Estimates for ideal, clean interfaces

formula; method; remark; result
cubic Yb(111)/tetragonal Hf₃Ge₂(110); surrogate r2SCAN+rVV10; -; ideal work of separation (W_sep) 2.71 J/m^2
P2/c InTaO4(110) on Cc Cu2SiS3(010); surrogate r2SCAN+rVV10; -; ideal work of separation (W_sep) 1.3 J/m^2
orthorhombic ScSi(111)/cubic Ge(110); surrogate r2SCAN+rVV10; this method failed a lab check: work of separation; ideal work of separation (W_sep) 1.89 J/m^2
cubic Ca(111)/cubic VN(100); surrogate r2SCAN+rVV10; -; ideal work of separation (W_sep) 1.43 J/m^2
rhombohedral KErS₂(101̄4)/cubic BaF₂(110); surrogate r2SCAN+rVV10; -; ideal work of separation (W_sep) 0.65 J/m^2
bcc Nb(100)/tetragonal BaTe₃(100); surrogate r2SCAN+rVV10; this method failed a lab check: work of separation; ideal work of separation (W_sep) 3.11 J/m^2
tetragonal ZnSiAs₂(100)/cubic Si(100); surrogate r2SCAN+rVV10; -; ideal work of separation (W_sep) 1.61 J/m^2
bcc W(100)/cubic GeTe(100); surrogate r2SCAN+rVV10; this method failed a lab check: work of separation; ideal work of separation (W_sep) 3.5 J/m^2
B-terminated MgB₂(101̄4)/Sc(0001) interface; surrogate r2SCAN+rVV10; this method has passed no lab check, and failed one on pairs that react; separation work 2.92 J/m^2
hexagonal MgB₂(101̄0)/hexagonal MoTe₂(0001); surrogate r2SCAN+rVV10; this method failed a lab check: work of separation; ideal work of separation (W_sep) 0.94 J/m^2
YSi(111)/Au(001) interface; surrogate r2SCAN+rVV10; this method has passed no lab check, and failed one on pairs that react; separation work 2.5 J/m^2
B2 HoMg(110)/cubic RbF(100); surrogate r2SCAN+rVV10; this method failed a lab check: work of separation; ideal work of separation (W_sep) 0.48 J/m^2
fcc Au(100)/bcc Mo(100); surrogate r2SCAN+rVV10; -; ideal work of separation (W_sep) 3.57 J/m^2
tetragonal Mo₃B₂(201)/cubic Fe(100); surrogate r2SCAN+rVV10; -; ideal work of separation (W_sep) 4.33 J/m^2
trigonal CaZn₂As₂(101̄1)/wurtz-stannite Cu₂CdSiS₄(010); surrogate r2SCAN+rVV10; -; ideal work of separation (W_sep) 0.49 J/m^2
Fm-3m PrH2(110) on P4/nmm BaZrN2(001); surrogate r2SCAN+rVV10; this method failed a lab check: work of separation; ideal work of separation (W_sep) 0.76 J/m^2